* hexagonal BaRaFe6O11 (barium radium iron oxide) (#186), (11-20) surface: ML-r²SCAN+U+rVV10 surface energy γ 1.26 J/m^2
* TiN (001)/NbN (001) (rock salt type): ML-r²SCAN+rVV10 (remark: this method failed a lab check) work of interfacial separation per unit area 1.42 J/m^2
* orthorhombic Ra2CaO3 (radium calcium oxide) (#71): ML-PBEsol+U static k value 37.2
* Im-3m Nb(100) on I23 Bi12GeO20(100): ML-r²SCAN+rVV10 with HSE06 band edges (remark: this method failed a lab check) Schottky barrier to the conduction band 0.73 eV